Surrogate-model predictions

ML-HSE06 run on tetragonal SrTiO3 (I4/mcm), Zn at a site normally held by Ti and Na on the Sr sublattice on neighbouring sites (remark: shallow levels aren't counted) finished: energy of the 0/-1 transition above the valence band top = 0.48 eV